- a-SiO2/(Li,U)O_x/a-HfO2 (Li:U = 50:50 in the interlayer): ML-r²SCAN (remark: a learned potential made the glass; this method failed a lab check; the HfO2 is largely crystalline) threshold voltage shift ΔV_th -0.594 V